Values estimated by a neural network for real and hypothetical materials (not calculations).

We ran ML-r²SCAN with HSE06 band edges on interstitial copper in In2O3 (indium oxide) in Ia-3, #206 (remark: further charges may be stable) and found that its trap level Et − Ev (1+/0) is 2.61 eV.

When AgInGeTe4 in I-42m, #121 is calculated with ML-r²SCAN and r²SCAN+rVV10, the electronic part of the relative permittivity (εel) is 10.9.

When the (010) surface of AgHgBr2 in P-1 is calculated with ML-r²SCAN+rVV10, the ionisation energy is 6.50 eV.

When Zn on Cu's site in AgCu3O2 in R-3m is calculated with ML-HSE06 (remark: further charges may be stable), the acceptor ionization energy (0/1−) is 1.92 eV.

When Rh as a dilute alloying solute in face-centered cubic zinc is calculated with ML-r2SCAN, the solution energy relative to the elemental solute is -1.14 eV.

When Nb6OsAl in Pm-3, #200 is calculated with ML-r2SCAN, the plasma frequency ωp is 3.44 eV.

When an InP/Zn0.125Mg0.875S0.375Te0.625 heterostructure on InP(110) is calculated with ML-HSE06 + SOC (remark: this method failed a lab check), the barrier height for electrons going from InP to Zn0.125Mg0.875S0.375Te0.625 is 0.92 eV.

We ran ML-r2SCAN on a (1 0 1)-oriented surface of La3NiN in Pnma, #62 and found that its specific surface energy is 0.78 J/m2.

We ran ML-r²SCAN+rVV10 on RbCuSe in P-6m2, #187 and found that its directionally averaged lattice thermal conductivity κl at room temperature for a monoisotopic composition (Peierls–Boltzmann equation, r2SCAN) is 2.75 W m⁻¹ K⁻¹.

When an antimony dopant on a tin site in SnF4 (tin(IV) fluoride) in I4/mmm, #139 is calculated with ML-HSE06 (remark: further charges may be stable), the trap level Et − Ev (1+/0) is 4.70 eV.

We ran ML-r2SCAN on a (1 0 -1)-oriented surface of GeSi2S6 in C2/c, #15 and found that its ionisation energy is 6.32 eV.

When GdSc3Ta2Ir15 in I-42d, #122 is calculated with ML-PBEsol, the ρ(300 K) is 36.8 μΩ cm.

We ran ML-r²SCAN with HSE06 band edges on W on ZnO(000-1) (remark: this method failed a lab check) and found that its n-type Schottky barrier height is 0.19 eV.

When a vacant fluorine site in Ba3ZrF10 in Cmcm, #63 is calculated with ML-r²SCAN with HSE06 band edges (remark: further charges may be stable), the trap level Et − Ev (1+/0) is 7.37 eV.

When C16H14Br2Te2 in P1 is calculated with ML-r²SCAN+rVV10, the hole effective mass mh* is 3.8 m₀.

We ran ML-RPBE on the (101) surface of PdZn in P4/mmm and found that its N adsorption energy (RPBE) is 1.87 eV.

When a (2 1 1)-oriented surface of CsCeSiSe4 in P4/nbm, #125 is calculated with ML-r2SCAN, the ionisation energy is 4.12 eV.

When Ba2Cu3ZnGe4 in P2_1/c, #14 is calculated with ML-r2SCAN, the K0 is 66 GPa.

When a (1 3 0)-oriented surface of Ge3Se4 in Pbam, #55 is calculated with ML-r2SCAN, the specific surface energy is 0.11 J/m2.

We ran ML-r²SCAN+rVV10 on amorphous 79.8SiO2-9.3B2O3-10.9ZnO (mol%) (remark: a learned potential made the glass) and found that its formation energy E_f is -2.79 eV per atom.

We ran ML-r2SCAN on MgZnSiO4 in Pnma, #62 and found that its K0 is 140 GPa.

When monolayer SnSe on Ni(100) is calculated with ML-r²SCAN+rVV10, the unrelaxed work of separation W_sep is 2.90 J/m2.

We ran ML-r²SCAN+rVV10 on R-3m Pt2Te3(0001) on F-43m AlSb(110) (remark: this method failed a lab check) and found that its ideal work of separation (W_sep) is 0.31 J/m2.

When amorphous Ge0.7Si0.3O1.71N0.19 on monolayer WSe2 is calculated with ML-r²SCAN with hybrid band edges (remark: a learned potential made the glass; this method failed a lab check), the electron barrier height is 0.37 eV.

When a two-layer Mn2CTe2 slab is calculated with ML-r²SCAN+rVV10 (remark: this method failed a lab check), the work of adhesion (Wad) is 0.350 J/m2.

When a (0 0 1)-oriented surface of K2SnHgTe4W2 in P2_1, #4 is calculated with ML-r²SCAN+rVV10, the ionisation energy is 3.86 eV.

When Mn3P4 in Fd-3m is calculated with ML-HSE06, the estimated electronic band gap is 0.00 eV.

We ran ML-r²SCAN+rVV10 on Fm-3m CdF2(110) on F-43m CdSe(100) (remark: this method failed a lab check) and found that its ideal work of separation (W_sep) is 0.74 J/m2.

When a calcium interstitial in Ba3Ra3Ca2O8 in I-4m2, #119 (Δμ at the growth limit of lowest defect ΔHf) is calculated with ML-r²SCAN with HSE06 band edges (remark: further charges may be stable), the midgap formation energy is 0.60 eV.

We ran ML-r²SCAN+rVV10 with HSE06 band edges on Pnma SrCaSn(100) on Fm-3m HfO2(111), fit 2 and found that its barrier height for holes going from SrCaSn to HfO2 is 5.05 eV.

We ran ML-r²SCAN+rVV10 with HSE06 band edges on a P2_1/m Ta2Se3(10-1)/R-3m Ge4As2Te7(0001) Schottky contact (remark: this method failed a lab check) and found that its n-type Schottky barrier height is 0.21 eV.

We ran ML-r²SCAN+rVV10 on amorphous 62GeO2-20SiO2-18ZrO2 (mol%) (remark: a learned potential made the glass) and found that its modulus of elasticity is 57 GPa.